Sc$_{4}$VC$_{4}$ (No. 12) was studied in ML-r2SCAN, where its saturation magnetization equals 0.061 T.